## Ga₆Ba₄O₁₂S in I-43m
ML-r2SCAN results
estimated VBM–CBM gap: 3.03 eV

## Fm-3m SnTe(111) on F-43m GaAs(111)B
ML-r2SCAN+rVV10 with HSE06 band edges results
VBM of the film relative to the substrate: 0.22 eV